# Machine-learning estimates for known or invented materials (not simulated directly)

With ML-r2SCAN+rVV10 with HSE06 band edges, we obtain for an orthorhombic CsS (011)/orthorhombic BiNbO4 (010) heterostructure a valence band offset Ev(CsS) − Ev(BiNbO4) of 1.61 eV.
Calculations on a tetragonal Bi2OS2 (001)/hexagonal LaBr3 (11-20) heterostructure with ML-r2SCAN+rVV10 with HSE06 band edges yield a valence band offset Ev(Bi2OS2) − Ev(LaBr3) of 2.21 eV.
Calculations on a trigonal Cs2PtC2 (10-10)/rhombohedral RbTmO2 (10-11) heterostructure with ML-r2SCAN+rVV10 with HSE06 band edges (remark: 4f levels left out) yield a valence band offset Ev(Cs2PtC2) − Ev(RbTmO2) of 2.88 eV.
With ML-r2SCAN+rVV10 with HSE06 band edges, we obtain for a cubic PbS (100)/cubic KZnF3 (110) heterostructure a valence band offset Ev(PbS) − Ev(KZnF3) of 4.25 eV.
Calculations on an InSe (0001) [P63/mmc]/orthorhombic SnWO4 (010) heterostructure with ML-r2SCAN+rVV10 with HSE06 band edges yield a valence band offset Ev(InSe) − Ev(SnWO4) of -0.16 eV.
Calculations on an orthorhombic YCuS2 (100)/monoclinic HfS3 (001) heterostructure with ML-r2SCAN+rVV10 with HSE06 band edges yield a valence band offset Ev(YCuS2) − Ev(HfS3) of 0.62 eV.
With ML-r2SCAN+rVV10 with HSE06 band edges, we obtain for an orthorhombic V2MoO8 (010)/rhombohedral Sr3P2O8 (0001) heterostructure a valence band offset Ev(V2MoO8) − Ev(Sr3P2O8) of -1.07 eV.
Calculations on a tetragonal AgAlTe2 (101)/orthorhombic CaNb2O4 (010) heterostructure with ML-r2SCAN+rVV10 with HSE06 band edges yield a valence band offset Ev(AgAlTe2) − Ev(CaNb2O4) of -1.37 eV.
Calculations on a monoclinic Sr2B2O5 (001)/cubic Ca2Ta2O7 (110) heterostructure with ML-r2SCAN+rVV10 with HSE06 band edges yield a valence band offset Ev(Sr2B2O5) − Ev(Ca2Ta2O7) of -1.16 eV.
With ML-r2SCAN+rVV10 with HSE06 band edges, we obtain for a cubic Ho2O3 (100)/rhombohedral AlF3 (10-14) heterostructure (remark: 4f levels left out) a valence band offset Ev(Ho2O3) − Ev(AlF3) of 4.34 eV.
Calculations on a tetragonal InGaP2 (001) [zincblende (100)]/cubic LiBr (100) heterostructure with ML-r2SCAN+rVV10 with HSE06 band edges yield a valence band offset Ev(InGaP2) − Ev(LiBr) of 2.32 eV.
Calculations on a rhombohedral Bi2Te2Se (0001)/trigonal BaMg2As2 (10-11) heterostructure with ML-r2SCAN+rVV10 with HSE06 band edges yield a valence band offset Ev(Bi2Te2Se) − Ev(BaMg2As2) of -0.87 eV.